Rough figures, taken from calculations and perturbed at random

## zinc-blende SiC, N on C's site next to a vacancy of C
approximate HSE06 results
(+1/0) level measured from the valence band maximum: 1.97 eV

## monoclinic ZrO2, empty O lattice site in the first coordination shell of the Ta_Zr substitutional defect
approximate HSE06 results
binding energy for Ta_Zr(0) + v_O(-1) → Ta_Zr–v_O(-1): 0.96 eV

## h-BN in P63/mmc, Al_B-V_N pair
approximate HSE06 results
remark: Al_B–v_N(-1) has rearranged away from the named sites
transition level above valence band (0/-1): 4.18 eV

## cubic Y2O3 in Ia-3, F at a site normally held by O immediately neighbouring one N atom in place of a host O atom
approximate HSE06 results
transition level above valence band (+3/+1): 1.84 eV